Estimates, from a fitted model

Columns: ML-estimated volume modulus [GPa]; ML-estimated tensile modulus [GPa]
Cr₀.₉₄Fe₀.₀₆: 170 280
AlBCr: 190 330
CuNb2O9Pb3: 90 120
K₂NiP₂I₂O₈Mo₂: 34 53
HoNi₀.₉₅Pt₀.₀₅Bi: 90 130
Ga₂SiMo₂: 160 240
Zn₅KB₃S₁₀: 34 50
La6Y2ZnIr6S25: 90 100
Ti₂InC₀.₂N₀.₈: 160 220
tetragonal HoP₄ [P4/mbm]: 70 100
Pd₀.₉₄Bi₀.₀₆: 180 120
SbSe₂: 30 35
ZnI (zinc monoiodide): 20 24
Ca₂Sb₃In₉Cl₂₂: 20 22
Re₃N₀.₆C₀.₄: 410 500
DyZn₁.₉Ni₀.₁: 73 110
Tm₂Ba₂TeO₄: 78 90
GeYO₂Br: 45 61
AlAsSe₄: 19 27
GaSr₆As₃H₆: 40 66
PdMo₃: 260 250
Be₄Sb₃: 65 100
Be0.7Cd0.3O [P63mc]: 180 220
Hg₂In₂ZnSe₆: 37 45
Sn₅Fe₆: 90 120
Nd0.9Lu0.1Te4P12 [Im-3]: 36 55
VTaMo2O9: 110 160
EuRbP₂O₇: 49 71
monoclinic Ba₀.₉₅Sr₀.₀₅ZnAs₂O₇ [P2₁/c]: 61 80
TaNaMo: 72 90
In₂₃Er₁₀Ce₆Si₉: 73 90
CuSbSeO: 79 79